Surrogate-model predictions

compound & space group & case & method & result \\
\hline
2H-WS2 & P63/mmc & Nb on W's site next to interstitial O & ML-predicted HSE06 & stabilization energy of the pair in Nb_W(-1) + O_i(0) → Nb_W–O_i(-1) 0.21 eV \\
monoclinic ZrO2 & - & complex of a tungsten atom occupying a zirconium site and a H_i interstitial & ML-predicted HSE06 & energy released by the reaction W_Zr(0) + H_i(+1) → W_Zr–H_i(+1) 0.22 eV \\
zinc-blende AlAs & - & interstitial H adjacent to one Cu atom in an interstitial position & estimated HSE06 & equilibrium binding energy at mid-gap 0.89 eV \\
diamond cubic Si & Fd-3m & P on Si's site next to interstitial Si & ML-predicted HSE06 & binding energy evaluated at the valence band's top -0.72 eV \\